{"compound": "Ni2O(SeO3)", "space_group": "P21/c", "method": "ML-r2SCAN and HSE06", "static dielectric constant κ": 7.5}
{"compound": "Ti2TcO6", "space_group": "#187", "method": "ML-r²SCAN", "static dielectric constant κ": 76}
{"compound": "Cu8(NH2)8ClF7", "space_group": "#1", "method": "ML-r²SCAN", "static dielectric constant κ": 6.51}
{"compound": "C8H14CoO12", "space_group": "#55", "method": "ML-r2SCAN+U, with HSE06's ε∞", "static dielectric constant κ": 4.38}
{"compound": "Mg5Se3S2", "space_group": "I4/mmm", "method": "ML-r2SCAN and r2SCAN+rVV10", "static dielectric constant κ": 16.2}
{"compound": "Mg2ZnSbP", "space_group": "#11", "method": "ML-r2SCAN and r2SCAN+rVV10", "static dielectric constant κ": 22.6}
{"compound": "Sr2GaRuO6", "space_group": "Fm-3m", "method": "ML-r²SCAN", "static dielectric constant κ": 28.0}
{"compound": "Na2Ni2Si4O11", "space_group": "#2", "method": "ML-r2SCAN and HSE06", "static dielectric constant κ": 6.37}
{"compound": "Sr6Al4In2O15", "space_group": "#2", "method": "ML-r²SCAN", "static dielectric constant κ": 13.6}
{"compound": "K3InV2O8", "space_group": "#164", "method": "ML-PBEsol", "static dielectric constant κ": 11.5}
{"compound": "Sr2Y(CO3)2F3", "space_group": "#60", "method": "ML-r²SCAN", "static dielectric constant κ": 8.2}
{"compound": "Ba7SrCa16Sb8P8", "space_group": "#99", "method": "ML-r2SCAN and r2SCAN+rVV10", "static dielectric constant κ": 17.1}
{"compound": "Y3Ag5Bi2Se10", "space_group": "R3m", "method": "ML-r2SCAN and r2SCAN+rVV10", "static dielectric constant κ": 25.9}
{"compound": "Li4Y3BiF16", "space_group": "Cc", "method": "ML-r²SCAN", "static dielectric constant κ": 10.4}
{"compound": "BaSe (barium selenide)", "space_group": "#225", "method": "ML-r2SCAN and r2SCAN+rVV10", "static dielectric constant κ": 12.0}
{"compound": "Al2CuAgSe2S2", "space_group": "#9", "method": "ML-r2SCANh", "static dielectric constant κ": 8.0}
{"compound": "SiTl4Se4", "space_group": "I-4", "method": "ML-HSEsol", "static dielectric constant κ": 27.5}
{"compound": "BaCaVCo2F14", "space_group": "#129", "method": "ML-r2SCAN+U and HSE06", "static dielectric constant κ": 8.8}
{"compound": "SrCaTa4Si8O28", "space_group": "#1", "method": "ML-r2SCAN0", "static dielectric constant κ": 9.1}
{"compound": "Rb2KSbF6", "space_group": "#146", "method": "ML-r2SCAN and r2SCAN+rVV10", "static dielectric constant κ": 7.6}
{"compound": "Cs2CaMnF6", "space_group": "Fm-3m", "method": "ML-r2SCAN+U and HSE06", "static dielectric constant κ": 8.4}
{"compound": "YFe2O5", "space_group": "#14", "method": "ML-r2SCAN and HSE06", "static dielectric constant κ": 21.7}
{"compound": "NaAsS3", "space_group": "#36", "method": "ML-r2SCAN and r2SCAN+rVV10", "static dielectric constant κ": 7.4}
{"compound": "Ba9La2Zr12O36", "space_group": "#8", "method": "ML-r²SCAN", "static dielectric constant κ": 48.5}